{"formula": "amorphous Si-Y-O-N (cation ratio Si:Y = 52:48, N/(N+O) = 0.29)", "xc": "an ML model of a learned potential", "mass per unit volume [g/cc]": 4.04}
{"formula": "amorphous Ge42S32Ga21Sb5", "xc": "an ML model of a learned potential", "mass per unit volume [g/cc]": 4.24}
{"formula": "amorphous S36Te20Ge18As16Ga10", "xc": "an ML model of a learned potential", "mass per unit volume [g/cc]": 4.09}
{"formula": "amorphous SiO2-Y2O3-Ta2O5 (molar ratio 91.3:4.9:3.8)", "xc": "an ML model of a learned potential", "mass per unit volume [g/cc]": 2.76}